Estimated by a model fitted to DFT

Task: estimate the ML-predicted r2SCAN+rVV10 result for P-6m2 MoC(10-10) on Fm-3m SnTe(100) (remark: this method failed a lab check: work of separation).
Answer: work of separation 1.25 J/m²

Task: estimate the ML-predicted r2SCAN+rVV10 result for Al3Sc(111) on SrO(110) (rock salt structure) (remark: this method failed a lab check: a work of adhesion's change between two substrates).
Answer: work of separation 1.68 J/m²

Task: estimate the ML-predicted r2SCAN+rVV10 result for a MnTe(10-12)/NaYS2(10-14) stack.
Answer: work of separation 0.53 J/m²

Q: What does ML-predicted r2SCAN+rVV10 give for a GaSe(0001) (P63/mmc)/MgAl2Se4(0001) stack?
A: The work of separation is 0.26 J/m².